ML estimates:

ML-DFT-r2SCAN run on MgTi4Rh5 (104) surface (No. 123) finished: electron work function = 4.30 eV